| formula | space group | system | functional | remark | result |
|---|---|---|---|---|---|
| SnIr3Pt6Se2O24 | Cm | - | ML-r2SCAN+rVV10 | - | shear modulus 61 GPa |
| IrMo on a-Al₂O₃, with 4.5 interfacial O atoms per nm² | - | - | ML-r2SCAN meta-GGA | a learned potential made the glass | unrelaxed work of separation 2.27 J/m² |
| Pd | #12 | dilute Al dopant | ML-r2SCAN+rVV10 | - | heat of solution from its element -2.65 eV |
| amorphous Y₀.₃₉Si₀.₃₅Al₀.₂₆Ox | - | - | ML-r2SCAN meta-GGA | a learned potential made the glass | predicted gap with tail states 4.55 eV |
| Na₆CoS₄(112̄0) slab | #186 | - | ML-r2SCAN meta-GGA | - | ionization energy 2.95 eV |
| Ta₃Tc on a-HfO₂ | - | - | ML-r2SCAN meta-GGA | a learned potential made the glass | unrelaxed work of separation 3.28 J/m² |
| CuHgCd₂GaTe₅ | #5 | - | ML-r2SCAN+rVV10 | - | predicted band gap 0.46 eV |
| ordered Mg₀.₅Cd₀.₅Ir₂Se₄ | #164 | - | ML-r2SCAN+rVV10 | without LO-TO splitting | top optical phonon 275 cm-1 |